Surrogate-model predictions

Interstitial H next to interstitial Ni in 3C-SiC in F-43m was studied in estimated HSE06, where its association energy (positive = bound) for neutral pair from neutral constituents equals 0.83 eV.